Estimates for ideal, clean interfaces

Immm LiC(011) on F-43m ScNiSb(110)
functional: ML-r2SCAN+rVV10
work of separation: 1.04 J/m2

η′-Cu6Sn5(100) grown on monoclinic MgWO4(110)
functional: ML-r2SCAN+rVV10
remark: this method failed a lab check: work of separation
work of separation: 0.58 J/m2

P4/mmm FeNi(001) on Fm-3m PbTe(110)
functional: ML-r2SCAN+rVV10
remark: this method failed a lab check: work of separation
work of separation: 1.36 J/m2

Pnma Cs2S(101) on Fm-3m Li2O(111)
functional: ML-r2SCAN+rVV10
work of separation: 0.22 J/m2

R-3m NaInS2(10-14) on P-3m1 Nd2O2Se(01-11)
functional: ML-r2SCAN+rVV10
work of separation: 0.88 J/m2

cubic FeCo(110) grown on rhombohedral CaGa2As2(11-20)
functional: ML-r2SCAN+rVV10
remark: this method failed a lab check: work of separation
work of separation: 2.39 J/m2

cubic CuBr(100) grown on cubic C(100)
functional: ML-r2SCAN+rVV10
work of separation: 2 J/m2

cubic Co2MnGa(100) grown on L12 HfIr3(100)
functional: ML-r2SCAN+rVV10
work of separation: 6.71 J/m2